Estimated by a model fitted to DFT

{"compound": "3C-SiC", "space_group": "F-43m", "system": "Bi–Si complex (Bi(Si)–Si(i))", "method": "ML-estimated HSE", "complex binding energy (isolated defects minus complex) for Bi(Si) (q = +1) + Si(i) (q = 0) → (Bi(Si)–Si(i)) (q = +1) [eV]": -0.12}
{"compound": "monoclinic HfO2", "system": "La–F complex (La(Hf)–F(i))", "method": "ML-estimated HSE", "complex binding energy (isolated defects minus complex) for La(Hf) (q = 0) + F(i) (q = +1) → (La(Hf)–F(i)) (q = +1) [eV]": 1.68}
{"compound": "HfSiO4", "space_group": "I41/amd", "system": "Se migration by the interstitial mechanism, zircon-type, charge 0", "method": "estimated HSE", "migration barrier [eV]": 0.41}
{"compound": "Cd1 Te1", "space_group": "F-43m", "system": "Pd hopping between interstitial positions, zinc-blende, 1+ charge state", "method": "surrogate r²SCAN", "migration barrier [eV]": 0.42}
{"compound": "wurtzite GaN", "system": "I–H complex (I(N)–H(i))", "method": "ML-HSE", "complex binding energy (isolated defects minus complex) for neutral defects [eV]": 1.9}
{"compound": "C", "space_group": "Fd-3m", "system": "diffusion of the Cd(C)-V(C) complex, diamond-cubic, 2+ charge state", "method": "ML-estimated r²SCAN", "migration barrier [eV]": 8.48}
{"compound": "anatase TiO2", "space_group": "I41/amd", "system": "Li on Ti's site next to interstitial H", "method": "ML-predicted HSE", "complex binding energy (isolated defects minus complex) for Fermi level at the conduction band minimum [eV]": 0.62}
{"compound": "Te1 Zn1", "space_group": "F-43m", "system": "Pt hopping between interstitial positions, zinc-blende, 1+ charge state", "method": "surrogate HSE", "migration barrier [eV]": 0.41}
{"compound": "SiO2", "space_group": "P3221", "system": "H migration by the interstitial mechanism, α-quartz, charge -1", "method": "ML-r²SCAN", "migration barrier [eV]": 0.83}
{"compound": "Al1 N1", "space_group": "P6_3mc", "system": "Ta hopping between interstitial positions, wurtzite, 1+ charge state", "method": "ML-predicted r²SCAN", "migration barrier [eV]": 1.84}
{"compound": "La2 O3", "space_group": "P-3m1", "system": "Ta hopping between interstitial positions, hexagonal, 3+ charge state", "method": "surrogate r²SCAN", "migration barrier [eV]": 1.8}
{"compound": "bixbyite Y2O3", "system": "Si–C complex (Si(Y)–C(i))", "method": "ML-HSE", "remark": "shallow levels aren't counted", "(-1/-3) level relative to the valence band maximum [eV]": 5.11}
{"compound": "As1 B1", "space_group": "F-43m", "system": "Re hopping between interstitial positions, zinc-blende, 2+ charge state", "method": "ML-HSE", "migration barrier [eV]": 2.16}
{"compound": "Co1 Si2", "space_group": "Fm-3m", "system": "diffusion of the W(Si)-V(Si) complex, fluorite-type", "method": "ML-r²SCAN", "migration barrier [eV]": 2.32}
{"compound": "Hf1 O4 Zr1", "space_group": "Pc", "system": "Br–W complex (Br(O)–W(Zr)), ordered alloy", "method": "estimated HSE", "remark": "shallow levels aren't counted", "(-3/-5) level's depth below the conduction band minimum [eV]": 0.23}
{"compound": "h-BN", "space_group": "P63/mmc", "system": "Fe on B's site next to interstitial Fe", "method": "surrogate HSE", "complex binding energy (isolated defects minus complex) for neutral defects [eV]": 2.65}
{"compound": "diamond-cubic Ge", "space_group": "Fd-3m", "system": "Nb–Ni complex (Nb(Ge)–Ni(Ge))", "method": "surrogate HSE", "remark": "shallow levels aren't counted", "(+1/-1) level relative to the valence band maximum [eV]": 0.13}
{"compound": "Co", "space_group": "P63/mmc", "system": "Sr migration by the vacancy mechanism, hcp, on Co's site, paired with a vacancy of Co", "method": "surrogate r²SCAN", "migration barrier [eV]": 1.46}
{"compound": "beta-Ga2O3", "space_group": "C2/m", "system": "Co–F complex (Co(i)–F(i))", "method": "ML-HSE", "remark": "shallow levels aren't counted", "(+1/0) level relative to the valence band maximum [eV]": 2.95}
{"compound": "diamond cubic Si", "space_group": "Fd-3m", "system": "Ba–Ga complex (Ba(Si)–Ga(Si))", "method": "estimated HSE", "remark": "shallow levels aren't counted", "(+1/0) level relative to the valence band maximum [eV]": 0.54}
{"compound": "bixbyite In2O3", "system": "Ca–Ga complex (Ca(In)–Ga(In))", "method": "ML-predicted HSE", "complex binding energy (isolated defects minus complex) for Ca(In) (q = 0) + Ga(In) (q = 0) → (Ca(In)–Ga(In)) (q = 0) [eV]": 0.36}
{"compound": "rutile SnO2", "space_group": "P4_2/mnm", "system": "C–Y complex (C(O)–Y(Sn))", "method": "ML-HSE", "complex binding energy (isolated defects minus complex) for C(O) (q = +2) + Y(Sn) (q = -1) → (C(O)–Y(Sn)) (q = +1) [eV]": 1.16}
{"compound": "Si2N2O", "space_group": "Cmc21", "system": "C migration by the vacancy mechanism, orthorhombic, on N's site, paired with a vacancy of N, charge +2", "method": "estimated r²SCAN", "migration barrier [eV]": 3.83}
{"compound": "tetragonal SrTiO3", "space_group": "I4/mcm", "system": "In on Ti's site next to interstitial Mn", "method": "surrogate HSE", "complex binding energy (isolated defects minus complex) for In(Ti) (q = -1) + Mn(i) (q = +4) → (In(Ti)–Mn(i)) (q = +3) [eV]": 0.29}